1. Pnma SnS(100) on Pm-3m PbTiO3(100): ML-r2SCAN+rVV10 with HSE06 band edges valence band step from PbTiO₃ to SnS 1.6 eV
2. LiBaAlAs2 in C2/m, As on Li's site: ML-r2SCAN with HSE06 band edges (remark: further charges may be stable) E(0/-) - E_VBM 1.1 eV